Machine-learning estimates, not calculations

According to ML-estimated HSE06, tantalum substituting for silicon beside an iron atom occupying a hafnium site in hafnon, HfSiO4 (remark: shallow levels aren't counted) has a transition level above valence band (0/-1) of 3.66 eV.
At the ML-r2SCAN level, W interstitial in the +4 charge state in SnO2 (rutile) shows a migration energy of 1.38 eV.
According to ML-predicted r2SCAN, vacancy-mediated calcium diffusion in Mo [Im-3m] (bcc, on Mo's site, paired with a vacancy of Mo) has a migration barrier of 1.65 eV.
According to ML-HSE06, the Re_Zr-H_i pair in baddeleyite (ZrO2) has a binding energy at E_F = the host's own trapped hole's level of -0.3 eV.
At the surrogate HSE06 level, a single Sn atom replacing Zn and interstitial Na on neighbouring sites in sphalerite ZnSe (remark: shallow levels aren't counted) shows a +1/0 thermodynamic level (from VBM) of 2.41 eV.
At the ML-estimated HSE06 level, the +4 state of mobile interstitial C in Y3Al5O12 (garnet) shows a kinetic barrier to long-range diffusion of 1.6 eV.
According to ML-HSE06, the nearest-neighbour configuration of Mg substituting for Hf and the Be_Hf substitutional defect in monoclinic HfO2 [P21/c] has a binding energy (positive if they attract) (Be_Hf(-2) + Mg_Hf(-2) → Be_Hf–Mg_Hf(-4)) of -0.53 eV.
At the ML-estimated HSE06 level, Ti on W's site next to Ti on W's site in 2H-WSe2 [P63/mmc] shows an association energy for Ti_W(0) + Ti_W(0) → Ti_W–Ti_W(0) of 0.11 eV.
At the surrogate HSE06 level, Sb substituting for Si next to Ag at a site normally held by Si in diamond cubic Si [Fd-3m] (remark: shallow levels aren't counted) shows a transition level above valence band (+1/0) of 0.35 eV.
According to estimated HSE06, a nearest-neighbor pair of a Si atom occupying an Al site and N on the Al site in wurtzite AlN [P63mc] has a binding energy for all-neutral constituents of 3.46 eV.
According to ML-predicted HSE06, a complex of magnesium in place of one titanium atom and a sulfur atom occupying an oxygen site in anatase TiO2 has a neutral complex dissociation energy of 2.92 eV.
At the surrogate HSE06 level, the first-neighbour pair formed by substitutional C on the O site and the Li interstitial in alpha-quartz SiO2 shows a complex binding energy with E_F at the valence band's top of -1.64 eV.
According to estimated HSE06, Hf in place of one In atom next to an extra, interstitial Zn atom in InGaZnO4 [P2/m] (an ordered alloy) has a binding energy (positive if they attract) (between neutral defects) of 0.31 eV.
At the estimated HSE06 level, the Mo_Ga substitutional defect and one K atom in an interstitial position side by side in ZB GaAs (remark: shallow levels aren't counted) shows a transition level above valence band (+1/0) of 0.82 eV.
According to estimated HSE06, substitutional Zr on the B site paired with Cl on the N sublattice at nearest-neighbour distance in cubic BN has an energy gain upon Cl_N(+1) + Zr_B(0) → Cl_N–Zr_B(+1) of 2.59 eV.
According to ML-estimated HSE06, a nearest-neighbor pair of a V_Si vacancy and phosphorus at a silicon site in beta-SiC (remark: shallow levels aren't counted) has a 0/-1 transition level relative to the CBM (downward) of 0.3 eV.
At the ML-estimated r2SCAN level, Cu_i with charge +2 in YF3 [Pnma] (orthorhombic) shows a kinetic barrier to long-range diffusion of 1.47 eV.
At the ML-estimated r2SCAN level, Cl substituting P and migrating via a P vacancy in charge state +3 in InP (zinc-blende) shows an activation energy for migration of 2.22 eV.
At the ML-estimated r2SCAN level, Sr on the C site paired with a C vacancy carrying total charge +2 in C [Fd-3m] (diamond-cubic) shows a long-range migration barrier of 8.55 eV.
At the surrogate HSE06 level, a Si_Sr substitution beside a Li_Sr substitution in tetragonal SrTiO3 shows a pair binding energy at total charge +2 of 0.23 eV.
At the surrogate HSE06 level, one C atom in place of a host As atom directly beside one P atom in place of a host B atom in zinc-blende BAs shows a binding energy in the neutral charge state of 2.65 eV.
At the ML-predicted HSE06 level, the nearest-neighbour pair of Cu substituting for In and Zn substituting for In in bixbyite In2O3 (remark: shallow levels aren't counted) shows a -1/-2 level below the conduction band minimum of 0.73 eV.
At the ML-predicted r2SCAN level, Ti_Si + V_Si complex in CoSi2 (fluorite-type) shows a migration enthalpy of 1.96 eV.
According to ML-r2SCAN, As substituting Ni and migrating via a Ni vacancy in fcc Ni has a migration energy of 1.25 eV.
At the estimated HSE06 level, the Al_Ga substitutional defect next to the Mo-on-Ga substitution in β-Ga2O3 [C2/m] shows a binding energy for all-neutral constituents of -0.01 eV.
According to ML-predicted HSE06, a F atom at an interstitial site paired with a Ni_i interstitial in hexagonal La2O3 (remark: shallow levels aren't counted) has a position of the 0/-1 level above the VBM of 3.04 eV.
According to ML-estimated HSE06, N at a site normally held by O paired with an interstitial Fe atom at nearest-neighbour distance in θ-Al2O3 [C2/m] has a pair binding energy at total charge +3 of 0.32 eV.
At the estimated r2SCAN level, the 0 state of Ge_int in wurtzite ZnO shows a diffusion barrier of 0.96 eV.
According to estimated DFT-r2SCAN, vanadium interstitial migration in cubic yttria [Ia-3, no. 206] (bixbyite, q = +1) has a migration barrier of 1.64 eV.
According to ML-predicted r2SCAN, Si migration by the vacancy mechanism in TaC [Fm-3m] (rock-salt, on C's site, paired with a vacancy of C) has a hopping barrier for long-range diffusion of 4.24 eV.
According to estimated HSE06, a complex of S in place of one Si atom and Sc in place of one Si atom in zinc-blende SiGe (an ordered alloy) (remark: shallow levels aren't counted) has a 0/-1 transition level relative to the CBM (downward) of 0.16 eV.
According to estimated HSE06, interstitial Ca, q = +2 in YOF (rhombohedral) has a migration barrier of 1.84 eV.